At the ML-DFT-r2SCAN level, AlGaN₂(10-10) covered by ZrSi₂ shows a specific interface energy γi of 0.9 J/m^2.
According to ML-DFT-r2SCAN, Y3Ge5 on N-terminated diamond(111) has a specific interface energy γi of 3.8 J/m^2.
According to ML-DFT-r2SCAN, Ge(111) covered by ZrRh₃ has a specific interface energy γi of 0.0 J/m^2.
At the ML-DFT-r2SCAN level, Si(111) covered by Mo₂B shows a specific interface energy γi of 1.2 J/m^2.
According to ML-DFT-r2SCAN, GaSb(001) covered by Pt₃Sn has a specific interface energy γi of -0.1 J/m^2.
According to ML-DFT-r2SCAN, InAs(110) covered by HfB₂ has a specific interface energy γi of 1.9 J/m^2.
At the ML-DFT-r2SCAN level, GaN(0001) covered by Nb₃Ga shows a specific interface energy γi of 0.6 J/m^2.
According to ML-DFT-r2SCAN, InAlAs₂(001) covered by HfRh₃ has a specific interface energy γi of 0.4 J/m^2.
According to ML-DFT-r2SCAN, diamond(111) covered by PtTe₂ has a specific interface energy γi of 3.6 J/m^2.
According to ML-DFT-r2SCAN, AlN(10-10) covered by PtBi has a specific interface energy γi of 2.2 J/m^2.
At the ML-DFT-r2SCAN level, Zr2Ni on β-Ga2O3(-201) shows a specific interface energy γi of -4.7 J/m^2.
At the ML-DFT-r2SCAN level, β-Ga₂O₃(-201) covered by TiB₂ shows a specific interface energy γi of -0.6 J/m^2.
At the ML-DFT-r2SCAN level, CdZnTe₂(001) covered by WB shows a specific interface energy γi of 2.0 J/m^2.
According to ML-DFT-r2SCAN, InAlAs₂(110) covered by WNi₄ has a specific interface energy γi of 0.9 J/m^2.
According to ML-DFT-r2SCAN, c-BN(001) covered by VSi₂ has a specific interface energy γi of 4.2 J/m^2.
At the ML-DFT-r2SCAN level, CdZnTe₂(110) covered by PdSi shows a specific interface energy γi of 0.7 J/m^2.